Rough figures, taken from calculations and perturbed at random.

We consider C substituting for As at the AlAs/GaAs(001) heterointerface (0.78×10¹⁴ atoms/cm²), for which the approximate r2SCAN ΔE_seg (AlAs bulk → interface) is -0.1 eV.
In approximate r2SCAN, the segregation energy at the most favorable site associated with P in Ni at 450 K is -0.78 eV.
With exchange and correlation described by approximate HSE06, the binding energy (energy released on pairing) for neutral pair from neutral constituents for the (Lu_Hf–N_O) defect complex in monoclinic HfO2 is about 1.2 eV.
The approximate r2SCAN prediction for the lowest calculated energy vs. the NN pair (charge -2, separation 4.74 Å) of the (F_O–V_La) defect complex in rhombohedral LaAlO3 (No. 167) is 0.51 eV.
